Estimated by a model fitted to DFT

cubic PbTe(100) with a cubic BaMoO3(100) overlayer was studied in surrogate r2SCAN+rVV10 (remark: this method failed a lab check: work of separation), where its work of separation equals 0.85 J/m².
Within surrogate r2SCAN+rVV10, cubic V3Sn(110) with a 3C-Ag(110) overlayer is found to have a work of separation of 3.46 J/m².
cubic GaAs(110) with an orthorhombic LaGaO3(001) overlayer was studied in surrogate r2SCAN+rVV10, where its work of separation equals 1.48 J/m².
post-perovskite CaPtO3(010) with a rhombohedral As(0001) overlayer was studied in surrogate r2SCAN+rVV10 (remark: this method failed a lab check: work of separation), where its work of separation equals 0.9 J/m².
tetragonal MgF2(101) with a tetragonal FePt(001) overlayer was studied in surrogate r2SCAN+rVV10 (remark: this method failed a lab check: work of separation), where its work of separation equals 0.86 J/m².
Within surrogate r2SCAN+rVV10, cubic LaAlO3(110) with a tetragonal Sr2ZnN2(001) overlayer is found to have a work of separation of 0.77 J/m².
cubic IrP3(100) with a scheelite-type SrZnF4(001) overlayer was studied in surrogate r2SCAN+rVV10, where its work of separation equals 0.48 J/m².
rhombohedral perovskite CsGeI3(11-20) with an orthorhombic Mo2C(010) overlayer was studied in surrogate r2SCAN+rVV10 (remark: this method failed a lab check: work of separation), where its work of separation equals 1.57 J/m².
cubic LaPt2(110) with a monoclinic ZrTe3(10-1) overlayer was studied in surrogate r2SCAN+rVV10, where its work of separation equals 1.7 J/m².
trigonal BaMg2As2(10-11) with an orthorhombic IrSi(011) overlayer was studied in surrogate r2SCAN+rVV10 (remark: this method failed a lab check: work of separation), where its work of separation equals 1.51 J/m².
Within surrogate r2SCAN+rVV10, orthorhombic CuTe(001) with an orthorhombic FeB(210) overlayer is found to have a work of separation of 0.62 J/m².
Within surrogate r2SCAN+rVV10, trigonal Sb2Te(0001) with a tetragonal CoPt(001) overlayer is found to have a work of separation of 2.27 J/m².
Within surrogate r2SCAN+rVV10, hexagonal AlN(11-20) with a rhombohedral Fe2O3(01-12) overlayer is found to have a work of separation of 3.46 J/m².
R-3m CuGaO2(01-12) on I4/mmm Ba3In2O6(001) was studied in surrogate r2SCAN+rVV10, where its work of separation equals 1.06 J/m².
monoclinic ScTaO4(110) with a cubic Ar(110) overlayer was studied in surrogate r2SCAN+rVV10, where its work of separation equals 0.19 J/m².
cubic BaNbO3(110) with a tetragonal Sn(100) overlayer was studied in surrogate r2SCAN+rVV10, where its work of separation equals 0.94 J/m².